# Estimates from a network trained on simulations for possibly hypothetical materials

## Te₂SO₇ [Pmn2₁], (100) facet
ML-r2SCAN+rVV10 results
tensile surface stress averaged over directions: 0.3 N/m

## Al2CN [Pm], (120) surface
ML-r²SCAN results
tensile surface stress averaged over directions: 0.2 N/m

## HfSe [Cmcm], (010) surface
ML-r²SCAN results
tensile surface stress averaged over directions: 1.9 N/m

## MnPd₂ [I4/mmm], (001) facet
ML-r²SCAN results
tensile surface stress averaged over directions: 1.3 N/m

## zinc tin trioxide [Pnma], (100) facet
ML-r²SCAN results
tensile surface stress averaged over directions: 0.7 N/m

## C₈H₈Br₂HgN₂S₂ [C2/c], (111̄) facet
ML-r2SCAN+rVV10 results
tensile surface stress averaged over directions: 0.0 N/m

## Sc₂Ni₂Mg [P4/mbm], (201) facet
ML-r²SCAN results
tensile surface stress averaged over directions: 0.8 N/m

## plutonium telluride [R3̄m], (101̄1) facet
ML-r²SCAN results
tensile surface stress averaged over directions: 0.0 N/m